| Formula | Symmetry | Method | F_vib(1000 K) [meV/atom] |
|---|---|---|---|
| ClEuI | P4/nmm | ML-r2SCAN | -520 |